# Properties predicted by machine learning for known or invented materials (not calculations)

## U2Al(1 0 1) surface (No. 139)
ML-r²SCAN results
γ_surf: 1.6 J m-2

## KSn2Ag8(11-20) surface (No. 156)
ML-r²SCAN results
γ_surf: 0.6 J m-2

## Sc2SiS(20-25) surface (No. 166)
ML-r²SCAN results
γ_surf: 0.9 J m-2

## ZrPdAg2(2 0 1) surface (No. 59)
ML-r²SCAN results
γ_surf: 1.4 J m-2